Crystal & Space group & Case & Theory & Result \\
\hline
tetragonal AgLiSe & #129 & - & ML-r²SCAN & predicted band gap 0.9 eV \\
tetragonal Mg3N4SiSr & #84 & (1 2 0) face, from the bulk band edges & ML-HSE & valence band maximum below the vacuum level 3.6 eV \\